orthorhombic Nb6WZn (Amm2) was studied in ML-r2SCAN, where its ρλ product along the best axis equals 8.3 ×10⁻¹⁶ Ω m².